amorphous Sn55B22Zr20Si3 oxynitride with 21% N | ML-r²SCAN with HSE06's shift (remark: a learned potential made the glass; this method failed a lab check) | predicted Tauc band gap 2.94 eV
amorphous Ga–Ti–Te–Se (25 at.% Ga, 14 at.% Ti, 13 at.% Te and 48 at.% Se) | ML-r²SCAN with HSE06's shift (remark: a learned potential made the glass; this method failed a lab check) | predicted Tauc band gap 1.36 eV